Surrogate-model predictions

[ML-estimated r2SCAN+rVV10] P-4m2 InGaP2(100) [zincblende (110)] on F-43m AlAs(110): ideal work of separation = 1.95 J/m²
[ML-estimated r2SCAN+rVV10] cubic TaIr₃(100)/orthorhombic Cr₃C₂(100): ideal work of separation = 5.94 J/m²
[ML-estimated r2SCAN+rVV10] tetragonal PbTiO₃(100)/tetragonal ThOS(001): ideal work of separation = 1.04 J/m²
[ML-estimated r2SCAN+rVV10] orthorhombic BiInO₃(010)/orthorhombic CrSBr(001): ideal work of separation = 0.32 J/m²
[ML-estimated r2SCAN+rVV10] hexagonal Pd₂Si(0001)/cubic ZrC(100): ideal work of separation = 2.63 J/m²
[ML-estimated r2SCAN+rVV10] hexagonal Re(0001)/monoclinic CuNbO₃(021) (remark: this method failed a lab check: work of separation): ideal work of separation = 1.49 J/m²
[ML-estimated r2SCAN+rVV10] hexagonal Al₅C₃N(0001)/rhombohedral RbPrSe₂(0001): ideal work of separation = 0.28 J/m²
[ML-estimated r2SCAN+rVV10] monoclinic CoGe(110)/orthorhombic CsS(011) (remark: this method failed a lab check: work of separation): ideal work of separation = 0.52 J/m²
[ML-estimated r2SCAN+rVV10] hcp Os(0001)/tetragonal LaCuOSe(101) (remark: this method failed a lab check: work of separation): ideal work of separation = 1.96 J/m²
[ML-estimated r2SCAN+rVV10] tetragonal SrNb₄O₆(001)/hexagonal VB₂(10-12): ideal work of separation = 2.77 J/m²
[ML-estimated r2SCAN+rVV10] cubic BaNbO₃(110)/monoclinic Nb₂Se(100): ideal work of separation = 1.21 J/m²
[ML-estimated r2SCAN+rVV10] hexagonal NiSb(0001)/fcc Rh(100): ideal work of separation = 4.22 J/m²
[ML-estimated r2SCAN+rVV10] Pnma Pt3Ge2(001) on Fm-3m AcH2(111): ideal work of separation = 1.88 J/m²
[ML-estimated r2SCAN+rVV10] AlB2-type YSi₂(11-20)/tetragonal CoPt(101): ideal work of separation = 3.15 J/m²
[ML-estimated r2SCAN+rVV10] Pnnm Pd2B(110) on Pm-3n W(111): ideal work of separation = 4.32 J/m²
[ML-estimated r2SCAN+rVV10] B2 TbMg(111)/tetragonal TiGa₃(001): ideal work of separation = 2.67 J/m²
[ML-estimated r2SCAN+rVV10] tetragonal Sn(101)/CsCl-type LiTl(100): ideal work of separation = 1.28 J/m²